Machine-learning estimates, not calculations

estimated HSE06 run on cubic Sc2O3, defect pair of silicon replacing oxygen and sodium replacing scandium finished: E_bind for Na_Sc′′ + Si_O•••••• -> (Na_Sc–Si_O)•••• (> 0 is attractive) = 3.96 eV
ML-estimated HSE06 run on wurtzite GaN (P63mc), W on Ga's site next to interstitial Cu finished: E_bind for neutral defects (> 0 is attractive) = 1.33 eV
ML-predicted HSE06 run on o-hafnium(IV) oxide (Pca2₁, no. 29), magnesium–potassium defect pair (Mg_Hf–Kᵢ) finished: E_bind for E_F at midgap (> 0 is attractive) = 1.07 eV
ML-HSE06 run on diamond-cubic germanium, nitrogen–fluorine defect pair (N_Ge–Fᵢ) finished: E_bind for N_Ge′ + Fᵢ′ -> (N_Ge–Fᵢ)′′ (> 0 is attractive) = 0.31 eV
ML-predicted HSE06 run on tetragonal tin(II) oxide, iron–vacancy defect pair (Fe_Sn–V_O) finished: E_bind for Fe_Sn• + V_O× -> (Fe_Sn–V_O)• (> 0 is attractive) = 0.18 eV
surrogate HSE06 run on diamond cubic elemental silicon, magnesium–lithium defect pair (Mg_Si–Liᵢ) finished: E_bind for Mg_Si′ + Liᵢ• -> (Mg_Si–Liᵢ)× (> 0 is attractive) = 0.81 eV
ML-HSE06 run on 4H-SiC (P63mc), In on C's site next to Si on C's site finished: E_bind for In_C× + Si_C× -> (In_C–Si_C)× (> 0 is attractive) = 0.31 eV
ML-estimated HSE06 run on 2H-moly disulfide (P6₃/mmc, no. 194), potassium–phosphorus defect pair (K_Mo–P_S) finished: E_bind for K_Mo• + P_S′ + 2 h⁺ -> (K_Mo–P_S)•• (> 0 is attractive) = 1.44 eV
ML-HSE06 run on β-trisilicon tetranitride (P6₃/m, no. 176), silver–magnesium defect pair (Ag_Si–Mg_Si) finished: E_bind for neutral defects (> 0 is attractive) = 1.19 eV
ML-HSE06 run on B1 magnesium monoxide, gallium–lithium defect pair (Ga_Mg–Liᵢ) finished: E_bind for Ga_Mg• + Liᵢ• -> (Ga_Mg–Liᵢ)•• (> 0 is attractive) = -0.35 eV
ML-estimated HSE06 run on boron nitride (F4̄3m, no. 216), tin–zirconium defect pair (Sn_B–Zr_B) finished: E_bind for Sn_B• + Zr_B′ -> (Sn_B–Zr_B)× (> 0 is attractive) = 1.54 eV
ML-predicted HSE06 run on alpha-quartz SiO2 (P3221), interstitial Cu next to interstitial K finished: E_bind for Cuᵢ• + Kᵢ• -> (Cuᵢ–Kᵢ)•• (> 0 is attractive) = -0.91 eV
ML-predicted HSE06 run on alpha-aluminum(III) oxide (R3̄c, no. 167), yttrium replacing aluminum paired with a vanadium interstitial finished: E_bind for Y_Al× + vanadiumᵢ••• -> (Y_Al–vanadiumᵢ)••• (> 0 is attractive) = 0.28 eV
surrogate HSE06 run on indium gallium zinc oxide (P2/m, no. 10), lanthanum–antimony defect pair (La_Ga–Sb_In), long-range-ordered alloy finished: E_bind for neutral defects (> 0 is attractive) = 0.11 eV
ML-HSE06 run on monoclinic zirconium(IV) oxide (P2₁/c, no. 14), sodium–chromium defect pair (Na_Zr–Crᵢ) finished: E_bind for Na_Zr′ + Crᵢ••• + h⁺ -> (Na_Zr–Crᵢ)••• (> 0 is attractive) = 1.54 eV
ML-estimated HSE06 run on β-gallium sesquioxide (C2/m, no. 12), iron–silicon defect pair (Fe_Ga–Si_Ga) finished: E_bind for neutral defects (> 0 is attractive) = 0.86 eV
ML-predicted HSE06 run on wurtzite zinc monoxide, sodium–copper defect pair (Na_Zn–Cuᵢ) finished: E_bind for Na_Zn′ + Cuᵢ• -> (Na_Zn–Cuᵢ)× (> 0 is attractive) = 0.87 eV
ML-HSE06 run on sinoite (disilicon dinitride oxide), calcium–fluorine defect pair (Ca_Si–F_O) finished: E_bind for Ca_Si• + F_O• -> (Ca_Si–F_O)•• (> 0 is attractive) = 1.12 eV
ML-HSE06 run on 2H-tungsten(IV) sulfide, calcium–vacancy defect pair (Ca_W–V_S) finished: E_bind for Ca_W′′ + V_S× -> (Ca_W–V_S)′′ (> 0 is attractive) = 0.54 eV
ML-HSE06 run on ZB gallium monoarsenide, yttrium–yttrium defect pair (Y_Ga–Y_Ga) finished: E_bind for neutral defects (> 0 is attractive) = -0.1 eV
ML-predicted HSE06 run on rhombohedral perovskite lanthanum aluminium oxide, hafnium–tin defect pair (Hf_La–Sn_La) finished: E_bind for Hf_La• + Sn_La• -> (Hf_La–Sn_La)•• (> 0 is attractive) = 0.12 eV
surrogate HSE06 run on rutile TiO2 (P42/mnm), Ge on Ti's site next to In on Ti's site finished: E_bind for Fermi level at the host's own trapped hole's level (> 0 is attractive) = 0.07 eV
estimated HSE06 run on hafnium(IV) silicate (I4₁/amd, no. 141), indium–rhenium defect pair (In_Hf–Re_Si) finished: E_bind for In_Hf′ + Re_Si′′ -> (In_Hf–Re_Si)′′′ (> 0 is attractive) = -0.39 eV
ML-estimated HSE06 run on ZrSiO4 (I41/amd), vacancy of Zr next to interstitial Na finished: E_bind for V_Zr′′′′ + Naᵢ• -> (V_Zr–Naᵢ)′′′ (> 0 is attractive) = 3.51 eV
estimated HSE06 run on cubic yttrium sesquioxide (Ia3̄, no. 206), molybdenum–tellurium defect pair (Mo_Y–Te_O) finished: E_bind for Mo_Y′′ + Te_O× -> (Mo_Y–Te_O)′′ (> 0 is attractive) = 1.57 eV
ML-predicted HSE06 run on CuAu-I ordered GaInAs₂, vacancy–chromium defect pair (V_In–Crᵢ), long-range-ordered alloy finished: E_bind for V_In′′ + Crᵢ• -> (V_In–Crᵢ)′ (> 0 is attractive) = 1.92 eV
ML-estimated HSE06 run on α-quartz germanium(IV) oxide (P3₁21, no. 152), manganese–titanium defect pair (Mn_Ge–Ti_Ge) finished: E_bind for neutral defects (> 0 is attractive) = 0.16 eV
surrogate HSE06 run on A-type lanthanum sesquioxide, gallium–cobalt defect pair (Ga_La–Coᵢ) finished: E_bind for Ga_La× + Coᵢ•• -> (Ga_La–Coᵢ)•• (> 0 is attractive) = 0.64 eV